Within ML-r²SCAN with HSE06 band edges, a Ni₂P/AlP (001) Schottky contact (remark: this method failed a lab check) is found to have a Schottky barrier to the conduction band of 0.81 eV.

a GdSi₂/Ge (001) Schottky contact was studied in ML-r²SCAN with HSE06 band edges (remark: this method failed a lab check; 4f levels left out), where its Schottky barrier to the conduction band equals 0.37 eV.

a HfH₂/AlN (10-10) Schottky contact was studied in ML-r²SCAN with HSE06 band edges (remark: this method failed a lab check), where its Schottky barrier to the conduction band equals 2.29 eV.

Within ML-r²SCAN with HSE06 band edges, a HfB₂/O-terminated diamond (001) Schottky contact (remark: this method failed a lab check) is found to have a Schottky barrier to the conduction band of 3.51 eV.

Within ML-r²SCAN with HSE06 band edges, an YPd₃/AlN (000-1) Schottky contact (remark: this method failed a lab check) is found to have a Schottky barrier to the conduction band of 2.64 eV.

a NbPt₂/β-Ga₂O₃ (-201) Schottky contact was studied in ML-r²SCAN with HSE06 band edges (remark: this method failed a lab check), where its Schottky barrier to the conduction band equals 0.21 eV.

ZrZn on InGaAs2(001) was studied in ML-r²SCAN with HSE06 band edges (remark: this method failed a lab check), where its Schottky barrier to the conduction band equals -0.15 eV.

an YPt₂/AlGaSb₂ (001) Schottky contact was studied in ML-r²SCAN with HSE06 band edges (remark: this method failed a lab check), where its Schottky barrier to the conduction band equals 0.33 eV.

SnP3 on CdS(000-1) was studied in ML-r²SCAN with HSE06 band edges (remark: this method failed a lab check), where its Schottky barrier to the conduction band equals 0.46 eV.

Within ML-r²SCAN with HSE06 band edges, Rh2Sn on AlP(001) (remark: this method failed a lab check) is found to have a Schottky barrier to the conduction band of 0.81 eV.

Within ML-r²SCAN with HSE06 band edges, a Ni₂In/6H-SiC (000-1) Schottky contact (remark: this method failed a lab check) is found to have a Schottky barrier to the conduction band of 1.16 eV.

Within ML-r²SCAN with HSE06 band edges, Rh on AlN(000-1) (remark: this method failed a lab check) is found to have a Schottky barrier to the conduction band of 3.23 eV.

a ScNi₂/4H-SiC (000-1) Schottky contact was studied in ML-r²SCAN with HSE06 band edges (remark: this method failed a lab check), where its Schottky barrier to the conduction band equals 1.19 eV.

a NbGa₃/Si (001) Schottky contact, with segregated Mo was studied in ML-r²SCAN with HSE06 band edges (remark: this method failed a lab check), where its Schottky barrier to the conduction band equals 0.45 eV.

Within ML-r²SCAN with HSE06 band edges, a Ti₂N/GaP (001) Schottky contact (remark: this method failed a lab check) is found to have a Schottky barrier to the conduction band of 1.14 eV.

Within ML-r²SCAN with HSE06 band edges, a Pt₅Ga₃/ZnS (001) Schottky contact (remark: this method failed a lab check) is found to have a Schottky barrier to the conduction band of 1.51 eV.